Estimated by a model fitted to DFT

Im-3m Nb(111)/Fd-3m LaRh₂(111) interface
functional: ML-estimated r2SCAN+rVV10
ideal work of separation (W_sep): 3.48 J/m^2

P6/mmm SrPd5(11-21) on P63mc GaN(10-10)
functional: ML-estimated r2SCAN+rVV10
remark: this method failed a lab check: work of separation
ideal work of separation (W_sep): 2.29 J/m^2

P4/mmm FeNi(001)/P2₁/m HfS₃(001) interface
functional: ML-estimated r2SCAN+rVV10
remark: this method failed a lab check: work of separation
ideal work of separation (W_sep): 2.6 J/m^2

calcium hexaboride-structured LaB₆(111)–Zn(0001) interface
functional: ML-estimated r2SCAN+rVV10
remark: this method has passed no lab check, and failed one on pairs that react
separation work: 1.14 J/m^2